Ti2Tl2O5 (P-43n) | ML-r2SCAN | hole mass: 2.07 m_e
MnZnTeO6 (C2/c) | ML-r2SCAN+U | hole mass: 4.1 m_e